A fitted model's guesses for real and hypothetical materials (not calculations)

## Ag2Cr2TiS6 [P-31m]
ML-r2SCAN results
Young's modulus: 50 GPa

## monoclinic Ba3Cr4Si2O15 [P2/m, #10]
ML-r2SCAN+U+rVV10 results
estimated band-gap deformation potential dE_g/d ln V: 0.13 eV